Cs4Ga0.15Cu0.85Sb2Cl12 has a room-temperature ML-estimated E_g of 1.3 eV.
HoN0.2P0.8 has a room-temperature ML-estimated second-order elastic constant C12 of 30.2 gigapascals.
Sr0.8Pb0.2Se has a room-temperature ML-estimated E_g of 2.2 eV.
Ba2GaScSe5 has a room-temperature ML-estimated highest phonon frequency of 39.8 meV.
Ag2SBr4 has a room-temperature ML-estimated enthalpy of formation ΔH_f of -0.21 eV/at..
Sn7H16 has a room-temperature ML-estimated electron effective mass m_e* of 0.38 m0.
Bi2Nb3S4.2O1.8 has a room-temperature ML-estimated atomic volume of 20.3 Å³.
CoMoPO7 has a room-temperature ML-estimated highest phonon frequency of 150 meV.